Formula & Space group & System & Method & Remark & Result \\
\hline
intermetallic PdIn$_2$ & I4/mcm, tetragonal & - & ML-r2SCAN & - & room-temperature resistivity 11.2 micro-ohm cm \\
amorphous zirconium-iridium-niobium-silicon (46 at.% Zr, 30 at.% Ir, 7 at.% Nb and 17 at.% Si) & - & - & ML-r2SCAN & a learned potential made the glass & mass density (ρ) 9.93 g cm⁻³ \\
HfMoSn2 & Pnma & (101) surface & ML-r2SCAN+rVV10 & - & work function Φ 4.38 eV \\
Ba3Ca9Mn13GeTeO42 & P21 & - & ML-HSE06, on the structure from r2SCAN+U & - & ion-clamped dielectric constant 5.08 \\
GaAs0.8125P0.1875/Al0.875Ga0.125As on In0.5625Al0.4375P(110) & - & - & ML-HSE06 + SOC & this method failed a lab check & valence band offset (GaAs$_{0.8125}$P$_{0.1875}$ relative to Al$_{0.875}$Ga$_{0.125}$As) 0.47 eV \\
cubic Na(100) on hexagonal InGaO$_3$(11-20) & - & - & ML-r2SCAN+rVV10 & this method failed a lab check & W$_{sep}$ 1.60 J/m2 \\
Ge(111) with a RuB$_2$ overlayer & - & - & ML-r2SCAN with HSE06 band edges & this method failed a lab check & Schottky barrier to the conduction band 0.65 eV \\
amorphous W48B39N13 & - & - & ML-r2SCAN & a learned potential made the glass; the modulus is about 15% above a fully relaxed glass's & Young modulus 288 GPa \\